C5H8NO4Tl (P21)
functional: ML-r2SCAN+rVV10
m_h: 3.3 m₀

Bi3Mg2Li3NaN (Pmmn)
functional: ML-HSEsol
E_f: -0.49 eV/atom

AlGa17Ba18Se18S27 (P3m1)
functional: ML-HSE
estimated energy gap: 2.47 eV

Nb(110) on TiO2-ended SrTiO3(001) (cubic perovskite structure)
functional: ML-r2SCAN+rVV10 with HSE06 band edges
electron injection barrier: 0.06 eV